These calculated values have been blurred a little, so none is exact.

The approximate HSE06 value of the metastable transition level (5+/4+) below E<sub>c</sub> for V<sub>O</sub>-N<sub>O</sub> in rock salt MgO (remark: N_O–v_O(+5) may not be converged) is 7.05 eV.
The approximate HSE06 prediction for the metastable transition level (4+/3+) below E<sub>c</sub> of C on O's site next to Y on Zr's site in monoclinic ZrO2 (P21/c) is 3.2 eV.
The table lists the approximate HSE06 metastable donor level (1+/0) below E<sub>c</sub> for Ga<sub>i</sub>-Sc<sub>Ga</sub> in wurtzite GaN (remark: Sc_Ga–Ga_i(+1) has rearranged away from the named sites; the host may rearrange around Sc_Ga–Ga_i(0)) as 0.32 eV.
We report the approximate HSE06 metastable donor level (1+/0) below E<sub>c</sub> for Sn<sub>Hf</sub>-N<sub>O</sub> in baddeleyite-type HfO<sub>2</sub> as 3.94 eV.
Entry for F on O's site next to a vacancy of O in α-quartz GeO2 (P3121): approximate HSE06 metastable acceptor level (0/1−) below E<sub>c</sub> = about 1.57 eV.
According to approximate HSE06, the metastable double acceptor level (1−/2−) below E<sub>c</sub> for a F<sub>O</sub> center in bromellite (BeO) equals about 0.41 eV.
For a system consisting of a vacancy of Si next to a vacancy of Si in 3C-SiC (F-43m) (remark: v_Si–v_Si(-2) can rearrange into a lower defect), the approximate HSE06 metastable double acceptor level (1−/2−) below E<sub>c</sub> is about 0.27 eV.
Using approximate HSE06, we find that the metastable acceptor level (0/1−) below E<sub>c</sub> for Hf<sub>Al</sub>-Ga<sub>Al</sub> in theta-Al<sub>2</sub>O<sub>3</sub> is 1.46 eV.
For H<sub>i</sub>-Y<sub>Ca</sub> in alpha-CaF<sub>2</sub> (remark: Y_Ca–H_i(+2) is lower with its parts further apart), the metastable double donor level (2+/1+) below E<sub>c</sub> expected from approximate HSE06 is about 4.0 eV.
Within the approximate HSE06 approximation, the metastable transition level (4+/3+) below E<sub>c</sub> for Cl<sub>O</sub>-C<sub>O</sub> in monoclinic Ga<sub>2</sub>O<sub>3</sub> takes the value about 2.32 eV.
For reference, the approximate HSE06 metastable transition level (4+/3+) below E<sub>c</sub> for F<sub>O</sub>-C<sub>O</sub> in m-HfO<sub>2</sub> is about 3.00 eV.
